Neural-network predictions for possibly hypothetical materials (not first-principles results).

We ran ML-r2SCAN meta-GGA on the (110) Mn7Mo24Pd surface [Fm-3m] and found that its surface energy σ is 2.76 J/m². We ran ML-r2SCAN+rVV10 with HSE06 band edges on R3m GeTe(11-20) on C2/c Nb2O5(100) and found that its valence band offset E_v(film) − E_v(substrate) is 3.95 eV. We ran ML-r2SCAN meta-GGA on the (10-1) LiInAlGe2N5 surface [P21] and found that its E_vac − E_VBM is 5.27 eV. When the (010) Mn2FePb3 surface [Cmmm] is calculated with ML-r2SCAN meta-GGA, the work function is 4.06 eV.